Surrogate-model predictions for possibly hypothetical materials (not first-principles results).

Within ML-HSE06 + SOC, the junction between In0.8125Ga0.1875As and Cd0.625Mg0.375S0.5Se0.5, coherently strained to (110)-oriented Ge (remark: this method failed a lab check) is found to have a valence band offset ΔEv (positive if lower in Cd0.625Mg0.375S0.5Se0.5) of 1.57 eV.
Within ML-r2SCAN+rVV10 with HSE06 band edges, 1L-ZrNCl supported on PtTe (remark: this method failed a lab check) is found to have an n-type Schottky barrier height of 0.29 eV.
Within ML-r2SCAN, quasi-harmonic to first order, the Zr-Fe-Cu-Sn compound Zr8Fe3Cu4Sn9 [Cm] is found to have a mean linear thermal expansion coefficient at room temperature from r2SCAN of 9.5 10⁻⁶/K.
Within ML-r2SCAN, quasi-harmonic to first order, Nb3GaC2 [P63/mmc] is found to have a mean linear thermal expansion coefficient at room temperature from r2SCAN of 6.5 10⁻⁶/K.
calcium vanadium sulfide (CaV4S6) [P2_1/m] was studied in ML-HSE, where its predicted band gap Eg equals 0.95 eV.
a-ScYOxNy (Sc:Y = 56:44, O:N = 89:11) was studied in ML-r²SCAN (remark: a learned potential made the glass), where its predicted energy gap including band tails equals 3.21 eV.
the junction between SrHf0.5Ti0.5O3 and YAl0.25In0.75O3, coherently strained to (001)-oriented KTaO3 was studied in an ML model of a dielectric-dependent hybrid + SOC (remark: this method failed a lab check), where its valence band offset ΔEv (positive if lower in YAl0.25In0.75O3) equals -0.25 eV.
Within ML-HSE06 with spin-orbit coupling where it matters, averaged at 300 K, over all directions, K2NaAsSe4 [P1] is found to have a HSE06 mean hole effective mass mh* of 1.78 m_0.
Zr2Mo3V [R-3m] was studied in ML-r²SCAN, where its Drude plasma energy ħΩ_p equals 4.14 eV.
LiSrCoO3 [Cc] was studied in ML-r²SCAN, where its compression modulus equals 87 GPa.
BaAg5(0001) on top of TaP(001) was studied in ML-r2SCAN+rVV10 (remark: this method failed a lab check), where its work of separation W_sep equals 2.91 J/m^2.
Y2GeS5 [P2_1/c] was studied in ML-r²SCAN, where its compression modulus equals 64 GPa.
The (100) facet of terbium zirconium oxide (Tb2ZrO5) [C2/c] was studied in ML-r²SCAN, where its specific surface energy equals 1.13 J/m^2.
Rh2P on H-terminated diamond(111) was studied in ML-r²SCAN, where its interface energy per unit area equals 0.49 J/m^2.
The (10-14) facet of titanium plutonium oxide (TiPu2O3) [P6_3/mmc] was studied in ML-r²SCAN, where its specific surface energy equals 1.20 J/m^2.
Within ML-HSE, BaTeO2(SO4) [P21/c] is found to have a high-frequency relative permittivity of 3.10.
Within ML-r²SCAN, Se in Ir at 650 K is found to have a ΔG_seg at grain boundaries of -1.39 eV.
the junction between KNbO3 and PbHfO3, coherently strained to (001)-oriented Ba0.5Pb0.5ZrO3 was studied in an ML model of a dielectric-dependent hybrid + SOC (remark: this method failed a lab check), where its conduction band offset ΔEc (positive if lower in KNbO3) equals 1.11 eV.
Ti4Mo3 [Cm] was studied in ML-r²SCAN, where its shear modulus of elasticity equals 50 GPa.
Within ML-HSE, the Cl_O defect in AlSiO3 [P-31m] (remark: further charges may be stable) is found to have a transition level ε(−1/0) measured from the VBM of 5.05 eV.
the Rh-Be-Au compound RhBeAu2 [Cmmm] was studied in ML-r²SCAN, where its shear modulus of elasticity equals 55 GPa.
Within ML-HSE, the (111) facet of pyrite-type germanium dioxide (from the bulk band edges) is found to have an ionization potential of 9.49 eV.
Within ML-r²SCAN, the Al-Cr-Cu compound Al11Cr5Cu13 [C222] is found to have a compression modulus of 124 GPa.
Within ML-r²SCAN, hafnium manganese carbide (HfMnC2) [Amm2] is found to have a shear modulus of elasticity of 140 GPa.